Surrogate-model predictions

Formula & Space group & Case & Functional & Remark & Transition level above valence band (+1/0) [eV] \\
\hline
C & Fd-3m & La on C's site next to N on C's site & ML-HSE06 hybrid DFT & shallow levels aren't counted & 1.55 \\